Q: What does ML-HSE06 hybrid DFT give for CoW2B6 [R-3m, rhombohedral]?
A: The estimated energy gap is 0.0 eV.

Task: estimate the ML-r2SCAN+rVV10 result for bilayer LuAgP2Se6 (remark: this method failed a lab check).
Answer: interfacial work of separation 0.26 J m-2

Q: What does ML-r2SCAN meta-GGA give for CaZrSi [Cmcm]?
A: The estimated energy gap is 0.0 eV.

Q: What does ML-r2SCAN+rVV10 give for ZrSe2(0001) with a Co2AlSi2(0001) overlayer (remark: this method failed a lab check)?
A: The separation work is 0.6 J m-2.

Q: What does ML-r2SCAN meta-GGA give for Re9Al8Si10 [P4/nmm, tetragonal]?
A: The enthalpy of formation is -0.5 eV per atom.

Task: estimate the ML-r2SCAN meta-GGA result for an amorphous SiO2–HfO2 dielectric stack incorporating a layer of Y–Ge–O with cation fractions of 75% Y and 25% Ge (remark: a learned potential made the glass; this method failed a lab check; the HfO2 is largely crystalline).
Answer: Vth change -0.31 V

Q: What does ML-r2SCAN meta-GGA give for La3Au3Zn [C2/m]?
A: The plasma energy is 2.7 eV.

Task: estimate the ML-r2SCAN+rVV10 with HSE06 band edges result for a Ba-on-Sr antisite (Ba_Sr) in Ba3Sr3Sb2P2 [P63/mmc, hexagonal] (in the growth that favours it most) (remark: further charges may be stable).
Answer: midgap formation energy 0.2 eV

Task: estimate the ML-r2SCAN+rVV10 result for Gd2Sn2O7(110) with a NdGa2(0001) overlayer (remark: this method failed a lab check).
Answer: separation work 2.3 J m-2

Task: estimate the ML-r2SCAN on a learned potential's paths result for O migration by the vacancy mechanism in Ba3OTe2 [Pnma] (charge: -2, path: the easiest).
Answer: diffusion barrier 1.2 eV

Task: estimate the ML-r2SCAN meta-GGA result for TaSn2 on c-BN(001).
Answer: interface energy per unit area 4.4 J m-2

Q: What does ML-r2SCAN with HSE06's shift give for GeSiTeS glass (atomic ratio Ge:Si:Te:S = 49:27:5:19) (remark: a learned potential made the glass; this method failed a lab check)?
A: The estimated Tauc gap is 0.8 eV.

Task: estimate the ML-r2SCAN meta-GGA result for RbGeAs2 [P21] (temperature: 300).
Answer: directionally averaged lattice thermal conductivity κl at 300 K for a monoisotopic composition (Peierls–Boltzmann equation, r2SCAN) 0.8 W/(m K)

Task: estimate the ML-HSE06 hybrid DFT result for MnH3Os7O3 [P-1, triclinic].
Answer: estimated energy gap 0.0 eV

Q: What does ML-r2SCAN meta-GGA give for La4Co3C5 [C2/m, monoclinic]?
A: The modulus of rigidity is 32 GPa.

Task: estimate the ML-RPBE result for the (010) surface of Fe6Ni5Rh [Cmmm].
Answer: S adsorption energy (RPBE) -1.9 eV

Q: What does ML-HSE06 + spin-orbit coupling give for In0.625Ga0.375As0.6875P0.3125/In0.25Al0.75As0.4375Sb0.5625 on GaAs(001) (remark: this method failed a lab check)?
A: The valence band offset of In0.625Ga0.375As0.6875P0.3125 with respect to In0.25Al0.75As0.4375Sb0.5625 is -0.5 eV.

Q: What does ML-r2SCAN meta-GGA give for LaPt3Sb2 [C2/m, monoclinic]?
A: The enthalpy of formation is -0.9 eV per atom.

Q: What does ML-r2SCAN with hybrid band edges give for the amorphous Sc0.9Hf0.1O1.13N0.28/GaAs interface (remark: a learned potential made the glass; this method failed a lab check)?
A: The electron barrier height is 1.6 eV.

Q: What does ML-r2SCAN+rVV10 give for Fe2SeO6 [P42/mnm, tetragonal]?
A: The modulus of rigidity is 108 GPa.

Task: estimate the ML-r2SCAN+rVV10 result for Zn14.8Ga12.7Sn9.8Al3.7O59 glass (remark: a learned potential made the glass).
Answer: Young's modulus 114 GPa

Q: What does ML-G0W0 with spin-orbit coupling give for LiUPaTl3Te6 [Pmn21, orthorhombic]?
A: The estimated energy gap is 1.0 eV.

Task: estimate the ML-r2SCAN meta-GGA result for Dy2Pu2TlCuSe7 [P2/m, monoclinic].
Answer: enthalpy of formation -1.7 eV per atom

Q: What does ML-r2SCAN+rVV10 give for Rb5Gd2Sc3O10 [P2/c]?
A: The valence-band hole effective mass is 3.2 mₑ.

Q: What does ML-r2SCAN meta-GGA give for a (3 1 0)-oriented Mn5Al surface [C2/m, monoclinic]?
A: The WF is 4.3 eV.

Task: estimate the ML-r2SCAN meta-GGA result for Au5Co6Zn [Immm].
Answer: estimated energy gap 0.0 eV

Q: What does ML-RPBE give for the (112) surface of Lu2Mg7Pt4 [P-4m2]?
A: The H adsorption energy (RPBE) is -0.5 eV.

Task: estimate the ML-r2SCAN+U+rVV10 result for Sr2V2OF10 [Cmce, orthorhombic].
Answer: enthalpy of formation -3.5 eV per atom

Task: estimate the ML-r2SCAN meta-GGA result for a (0 0 1)-oriented Mn5Pd3 surface [P-4m2, tetragonal].
Answer: WF 4.0 eV

Q: What does ML-r2SCAN meta-GGA give for a largely disordered Zr3Zn gate on amorphous Al2O3, interfacial oxygen 4.5 nm⁻² (remark: a learned potential made the glass)?
A: The unrelaxed interfacial separation energy per unit area is 3.1 J m-2.

Task: estimate the ML-r2SCAN+rVV10 result for Hf20Zr8Si5.3O66.7 glass (remark: a learned potential made the glass).
Answer: Young's modulus 132 GPa

Task: estimate the ML-HSE06 + spin-orbit coupling result for the Ga0.5625In0.4375As/In0.4375Al0.5625As0.8125P0.1875 heterojunction grown on In0.375Al0.625As(001) (remark: this method failed a lab check).
Answer: valence band offset of In0.4375Ga0.5625As with respect to In0.4375Al0.5625As0.8125P0.1875 0.4 eV